# Predictions of a model fitted to DFT for materials that may not exist

crystal & symmetry & theory & m*$_{pol}$ (electron) [m₀] \\
\hline
MgZnCd3Si2Ag12P40 & P-1 & ML-DFT (r2SCAN) & 0.41 \\
La$_2$TbO$_4$I & P4/mmm & ML-DFT (r2SCAN) & 1.85 \\
CuLiS$_5$ & Pnma & ML-DFT (r2SCAN) & 1.48 \\
CsKCdGe2S6 & P21 & ML-DFT (r2SCAN) & 0.88 \\